Surrogate-model predictions for real and hypothetical materials (not simulated directly).

When Sn and Zn on each other's sites in SnZn2As2 (R-3m) (charge: 0) is calculated with ML-DFT (r2SCAN), the E_f (close antisite pair) is 0.72 eV.
When Al and Pd on each other's sites in Rh2PdAl (Fm-3m) (charge: 0) is calculated with ML-DFT (r2SCAN), the E_f (close antisite pair) is 0.43 eV.
We ran ML-DFT (r2SCAN) on the interchange of one Hf atom and one Ta atom in tetragonal Hf3ScTa3NbGe4 (No. 129) (charge: 0) and found that its E_f (close antisite pair) is 0.10 eV.
When Bi and Co on each other's sites in Co20Bi3Ga6 (Fm-3m) (charge: 0) is calculated with ML-DFT (r2SCAN), the E_f (close antisite pair) is 1.68 eV.